Neural-network predictions for possibly hypothetical materials (not simulated directly)

When Al₃Au₄Y₂ (Cmce) is calculated with ML-r2SCAN meta-GGA, the lowest plasma frequency ω_p is 2.9 eV. When NiCr (Cmme) is calculated with ML-r2SCAN meta-GGA, the largest spin magnetic moment in an atom-centered sphere is 2.4 Bohr magnetons. We ran ML-r2SCAN+U and HSE06 on Ba3CaMn2O8 (P4mm) and found that its hydrostatic charge coefficient d_h (absolute value) is 3.8 pC/N. When VTa₅O₆ (Immm) is calculated with ML-r2SCAN meta-GGA, the binding energy per atom relative to free atoms (SOC included) is 7.1 eV per atom. When UMn₂CdO₆ (P1̄) is calculated with ML-r2SCAN+U, the estimated direct band gap is 1.2 eV. When GaGdCa₂O₅ (Fmmm) is calculated with ML-r2SCAN meta-GGA, the estimated dE_g/d ln V is -1.8 eV. We ran ML-r2SCAN meta-GGA on YNi2In (P63/mmc) and found that its vibrational Helmholtz free energy at 1000 K is -430 meV per atom. We ran ML-r2SCAN+rVV10 on Bi₆Ga₄Er₁₀P₃Se (Cm) and found that its elastic modulus (E) is 111 GPa.